Surrogate-model predictions

ML-estimated r2SCAN+rVV10 predicts that a tetragonal Cu2ZnGeS4 (110)/rhombohedral RbIO3 (11-20) junction has a work of separation (WoS) of 0.5 J/m2.
ML-estimated r2SCAN+rVV10 gives a tetragonal NbAs (001)/orthorhombic Zr2Se (110) junction a work of separation (WoS) of 3.9 J/m2.